Machine-learning estimates, not calculations

Compound & Functional & Remark & Ideal work of separation [J/m²] \\
\hline
orthorhombic TiGe$_2$(111) with a cubic Mo$_3$Si(100) overlayer & ML-predicted r²SCAN+rVV10 & - & 3.73 \\
cubic HfW$_2$(100) with a rhombohedral LaCuO$_3$(01$\bar{1}$2) overlayer & ML-predicted r²SCAN+rVV10 & - & 8.14 \\
tetragonal SrCu$_2$O$_2$(101) with a tetragonal Cr$_5$B$_3$(101) overlayer & ML-predicted r²SCAN+rVV10 & this method failed a lab check: work of separation & 2.54 \\
rhombohedral FeBO$_3$(10$\bar{1}$4) with a tetragonal Bi$_2$O$_2$Se(101) overlayer & ML-predicted r²SCAN+rVV10 & - & 0.61 \\
rhombohedral CdCN$_2$(11$\bar{2}$0) with an orthorhombic CuTe(001) overlayer & ML-predicted r²SCAN+rVV10 & this method failed a lab check: work of separation & 0.38 \\
Li(110)/SrMoO$_4$(001) & ML-predicted r²SCAN+rVV10 & this method failed a lab check: a work of adhesion's change between two substrates & 1.23 \\
cubic CuI(110) with a rutile CoF$_2$(101) overlayer & ML-predicted r²SCAN+rVV10 & - & 0.25 \\
orthorhombic AlGaN$_2$(010) [wurtzite (10-10)] with a fcc Cu(100) overlayer & ML-predicted r²SCAN+rVV10 & this method failed a lab check: work of separation & 2.1 \\
hexagonal LiO(0001) with a hexagonal LaCu$_2$(10$\bar{1}$1) overlayer & ML-predicted r²SCAN+rVV10 & this method failed a lab check: work of separation & 5.26 \\
P63/mmc Os(10-10) on R-3m RbPrSe2(10-14) & ML-predicted r²SCAN+rVV10 & this method failed a lab check: work of separation & 1.73 \\
Cmcm ZrSi(010) on F-43m GaN(110) & ML-predicted r²SCAN+rVV10 & this method failed a lab check: work of separation & 1.82 \\
1T'-MoTe$_2$(001) with a tetragonal Hf$_2$Si(211) overlayer & ML-predicted r²SCAN+rVV10 & - & 1.28 \\
P6/mmm HfB2(11-20) on P63/mmc C(0001) & ML-predicted r²SCAN+rVV10 & - & 0.65 \\
pyrochlore La$_2$Zr$_2$O$_7$(110) with a cubic CoSi(110) overlayer & ML-predicted r²SCAN+rVV10 & this method failed a lab check: work of separation & 1.06 \\
I4/mmm In(101) on I4/mcm Zr2Ni(101) & ML-predicted r²SCAN+rVV10 & - & 2.61 \\
hexagonal CuScO$_2$(10$\bar{1}$0) with a monoclinic MoO$_2$(100) overlayer & ML-predicted r²SCAN+rVV10 & this method failed a lab check: work of separation & 0.99 \\
hexagonal Sc$_5$Ge$_3$(10$\bar{1}$0) with a hexagonal Zr$_5$Ge$_3$(10$\bar{1}$0) overlayer & ML-predicted r²SCAN+rVV10 & - & 3.17 \\
orthorhombic SrSi$_6$N$_8$(010) with a rhombohedral Ni$_3$C(11$\bar{2}$3) overlayer & ML-predicted r²SCAN+rVV10 & this method failed a lab check: work of separation & 2.42 \\
Fm-3m Tl2PtCl6(110) on Fm-3m NaH(100) & ML-predicted r²SCAN+rVV10 & - & 0.29 \\
Fm-3m HfN(100) on Pm-3m ScF3(110) & ML-predicted r²SCAN+rVV10 & this method failed a lab check: work of separation & 1.02 \\
cubic CdF$_2$(111) with a pyrochlore Bi$_2$Ru$_2$O$_7$(111) overlayer & ML-predicted r²SCAN+rVV10 & this method failed a lab check: work of separation & 1.38 \\
cubic BP(100) with an orthorhombic YGe$_3$(010) overlayer & ML-predicted r²SCAN+rVV10 & this method failed a lab check: work of separation & 2.43 \\
cubic MgRh$_2$O$_4$(110) with a rhombohedral Ni$_3$S$_2$(10$\bar{1}$1) overlayer & ML-predicted r²SCAN+rVV10 & this method failed a lab check: work of separation & 1.64 \\
P-3m1 Ni2In3(0001) on R-3m PdCoO2(0001) & ML-predicted r²SCAN+rVV10 & - & 3.6 \\
C15 YRh$_2$(111) with a fcc Pb(111) overlayer & ML-predicted r²SCAN+rVV10 & - & 2.46 \\
cubic LaS(100) with a tetragonal CuAu(101) overlayer & ML-predicted r²SCAN+rVV10 & - & 1.85 \\
P21/c Ba2TiO4(10-1) on Fm-3m CaF2(110) & ML-predicted r²SCAN+rVV10 & - & 1.01 \\
kagome CoSn(20$\bar{2}$1) with a tetragonal TiAl(101) overlayer & ML-predicted r²SCAN+rVV10 & - & 3.18 \\
chalcopyrite-type CuPN$_2$(101) with a cubic YSb(100) overlayer & ML-predicted r²SCAN+rVV10 & this method failed a lab check: work of separation & 2.27 \\
R-3m NaN3(11-20) on P-3m1 HfS2(0001) & ML-predicted r²SCAN+rVV10 & - & 0.26 \\
tetragonal CdSnP$_2$(110) with an α-Pt$_2$Si(101) overlayer & ML-predicted r²SCAN+rVV10 & this method failed a lab check: work of separation & 1.77 \\
cubic ZrMo$_2$(100) with a tetragonal Zr$_3$Ge(100) overlayer & ML-predicted r²SCAN+rVV10 & - & 4.2 \\